Throughout this document, values are a machine-learned model's estimates of what the named functional would produce, not calculations or measurements. Some random noise has been added.

The ML-predicted HSE06 value of the neutral binding energy (referenced to the two isolated neutral defects, positive if pairing is favoured) for the nearest-neighbour configuration of C at an interstitial site and an extra Li atom between lattice sites in rutile TiO2 is 1.14 eV.
For the pairwise binding energy for one O atom in place of a host Se atom in the first coordination shell of the P_Mo substitutional defect in monolayer MoSe2 (remark: all defects neutral), the ML-predicted HSE06 value is about 0.4 eV.
Modelling substitutional S on the Te site directly beside a single H interstitial in zinc-blende ZnTe with ML-predicted HSE06, one finds that the binding energy (cost of moving the two defects far apart, all species neutral) is 0.9 eV.
The value we adopt for the ML-predicted HSE06 neutral complex binding energy of a defect pair in zinc-blende ZnS with interstitial Mn next to an extra Mn atom between lattice sites is about 1.94 eV.
The ML-predicted HSE06 number for the binding energy (drop in energy from two distant neutral defects to one neutral pair) of Ru at a site normally held by La next to Cl substituting for O in rhombohedral LaAlO3 is 2.6 eV.
The ML-predicted HSE06 pair binding energy (energy of the isolated neutral defects minus that of the neutral pair) for a vacant N site next to H occupying one O site in orthorhombic Si2N2O is 0.7 eV.
